Machine-learning estimates, not calculations

According to surrogate r2SCAN+rVV10, Pm-3m AuZn(111) on P42/mnm CoGa3(111) has a work of separation of 2.2 J/m².
According to surrogate r2SCAN+rVV10, Pmmn Cu3Al(001) on Pm-3n W(110) has a work of separation of 4.08 J/m².